Compound, Symmetry, Case, Functional, Ionization potential [eV]
Li2CaSe2, "P4_2/nmc, no. 137", (102) slab, ML-r2SCAN+rVV10, 5.0
KInSb3P, P21/m, (001) surface, ML-r2SCAN+rVV10, 3.4
BiZn2O2(PO4), "Pnma, no. 62", (212) slab, ML-r2SCAN, 6.3
ZrZnPN, P3m1, (10-10) surface, ML-r2SCAN+rVV10, 4.8
Ba3Bi2O8, "R-3m, no. 166", (01-15) slab, ML-r2SCAN+rVV10, 6.2
CsAgMnS2, I-4m2, (001) surface, ML-r2SCAN, 1.9
Bi2NiO6, "Pnnm, no. 58", (010) slab, ML-r2SCAN+U, 7.6
LiGa5Te8, P-42m, (001) surface, ML-r2SCAN, 4.2
K3AlSb2, Ibam, (010) surface, ML-r2SCAN+rVV10, 2.4
HfSi2N4, "P-3m1, no. 164", (0001) slab, ML-r2SCAN, 6.6
K8Zn2Cd2Hg2Te5, "R3m, no. 160", (11-20) slab, ML-r2SCAN+rVV10, 3.5
SrHfSnS5, "P2_1/c, no. 14", (100) slab, ML-r2SCAN, 6.0
KTaO3, Pm-3m, (211) surface, ML-r2SCAN, 6.5
Ca4N2HI, "R-3m, no. 166", (10-14) slab, ML-r2SCAN+rVV10, 3.8
Ba2Sr(ScO3)2, C2/m, (010) surface, ML-r2SCAN, 3.8
ThAl4C4, P4/n, (001) surface, ML-r2SCAN, 3.4
Sr4Se3S, "P2_1, no. 4", (102) slab, ML-r2SCAN+rVV10, 4.7
PbSe4, "P4/nbm, no. 125", (001) slab, ML-r2SCAN+rVV10, 4.7
SrMg7Sn8As16, "P4/m, no. 83", (100) slab, ML-r2SCAN+rVV10, 4.9
Ba3Ca3Sb2N2, "P6_3/mmc, no. 194", (10-10) slab, ML-r2SCAN+rVV10, 3.1
lanthanum orthotantalate, "C2/c, no. 15", (20-1) slab, ML-r2SCAN+rVV10, 6.0
LaHf2O5Cl, "P2_1/c, no. 14", (001) slab, ML-r2SCAN+rVV10, 7.6
LaMoO4, "C2/c, no. 15", (010) slab, ML-r2SCAN, 3.9
TlGaF4, "Pnnm, no. 58", (150) slab, ML-r2SCAN+rVV10, 7.4